The numbers that follow are not calculations or measurements: all are machine-learned estimates of what the specified method would give. Some random noise has been added.

In ML-estimated HSE06, the interstitial detachment energy (cost of moving the added interstitial far from the cluster, all species neutral) associated with a vacancy with two Sn on neighbouring lattice sites in germanium with a single Ta interstitial attached is 2.4 eV.
In the case of an overlayer of Au(111) on Co2Si-type Ni2Si(210) with 5.6 N atoms per square nanometre at the buried interface (remark: not checked against measurements), the interfacial work of separation (both surfaces relaxed, impurity retained by the one that binds it more strongly) from ML-estimated r2SCAN is about 1.2 J/m2.
Here the neutral binding energy (referenced to the two isolated neutral defects, positive if pairing is favoured) for a defect pair in germanium with P at a site normally held by Ge next to Hf on the Ge sublattice is given by ML-estimated HSE06 as about 1.4 eV.
In ML-estimated HSE06, the total binding energy (energy released on assembling the neutral cluster from isolated neutral defects) associated with the Ga2Se2V cluster in Ge is 5.2 eV.
Here the complex binding energy (sum of the two neutral formation energies minus that of the neutral pair) for zinc-blende AlAs containing Ti on the Al sublattice and the N_As substitutional defect as nearest neighbours is given by ML-estimated HSE06 as 1.50 eV.
ML-estimated HSE06 | the first-neighbour pair formed by F occupying one Se site and Sb substituting for Mo in monolayer MoSe2 (remark: all defects neutral) | defect-defect binding energy | 2.4 eV
Note on a pair of adjacent defects in Al2O3 (C2/m) comprising the Ru interstitial and a single O interstitial: pair binding strength (energy by which the neutral pair lies below its separate neutral constituents) with ML-estimated HSE06 is 3.7 eV.
The ML-estimated HSE06 value of the defect-pair binding energy for a complex of one Ta atom in place of a host Ge atom and Co on the Ge sublattice at nearest-neighbour separation in SiGe, ordered as zinc blende (the real alloy is random) (remark: all defects neutral) is 1.75 eV.
The value we adopt for the ML-estimated r2SCAN relaxed work of separation (cost per unit area of detaching the film, with the impurity on the more favourable face) of a layer of Pd(111) on a substrate of Ti-ended TiB2(0001) (aluminium diboride structure) with 1/3 ML of N sandwiched between them (remark: not checked against measurements) is 2.80 J/m².
Density functional theory with ML-estimated r2SCAN puts the bulk-to-interface segregation energy for B occupying one Si site at the plane of contact between Y2Au and Si(001) (remark: an idealized interface) at -1.6 eV.
